Machine-learning estimates

With ML-r²SCAN with HSE06 band edges, we obtain for an Er₅Si₃ contact on Si(100), with interfacial In (remark: this method failed a lab check; 4f levels left out) a φBn of 0.24 eV.

With ML-r²SCAN with HSE06's shift, we obtain for amorphous Ga48P6Se46 (remark: a learned potential made the glass; this method failed a lab check) an estimated optical gap E_opt from Tauc extrapolation of 1.60 eV.

Calculations on Ba₆Sr₄Mn₃Zn₂F₃₀ (P3, trigonal) with ML-r²SCAN+U+rVV10 yield a ΔEf of -3.75 eV atom⁻¹.

With ML-hybrid DFT (HSE06), we obtain for CaSnO₃ (I4/mcm, tetragonal) an electronic part of the relative permittivity (εel) of 3.72.

With ML-DFT (r2SCAN), we obtain for the (112) surface of FeCo (P4/mmm) a surface energy per unit area of 2.75 J m⁻².

Calculations on 6H SiC(101̄0) covered by RuAl(100) with ML-r²SCAN+rVV10 with HSE06 band edges (remark: this method failed a lab check) yield a φBn of 1.56 eV.

Calculations on TiZnGe (I4/mmm) with ML-hybrid DFT (HSE06) yield an estimated band gap Eg of 0.00 eV.

With ML-r²SCAN+rVV10, we obtain for LaAl₂TlI (P6₄22, hexagonal) a G of 20.0 GPa.

With ML-DFT (r2SCAN), we obtain for RbCuGaF₆ (C2, monoclinic) (remark: without LO-TO splitting) a maximum zone-center phonon frequency (no LO-TO splitting) of 540 cm^-1.

Calculations on TiSnMoO₇ (P2₁/c, monoclinic) with ML-r²SCAN+rVV10 yield a mh of 4.0 m0.

Calculations on Rb₂UIBr₅ (I4mm, tetragonal) with ML-r²SCAN+U yield a mh of 6.0 m0.

With ML-DFT (r2SCAN), we obtain for the Mg₁₁InSe₄S₈ (011) surface (P1, triclinic) a COOH adsorption energy (r2SCAN) of -1.22 eV.

Calculations on La₉HoEr₂O₁₈ (R3̄, rhombohedral) with ML-DFT (r2SCAN) yield a r2SCAN high-frequency relative permittivity of 3.97.

Calculations on the (010) surface of C9H10AgClN6O4 (P-1) with ML-r²SCAN+rVV10 yield a surface energy per unit area of 0.18 J m⁻².

With ML-r²SCAN+rVV10 with HSE06 band edges, we obtain for TiS₃(001) deposited on CaHI(001) a hole barrier from the film into the substrate of 0.81 eV.

Calculations on interstitial Si in SnSiO4 (Cmmm) with ML-hybrid DFT (HSE06) (remark: further charges may be stable) yield a (+/0) charge transition level above the VBM of 3.72 eV.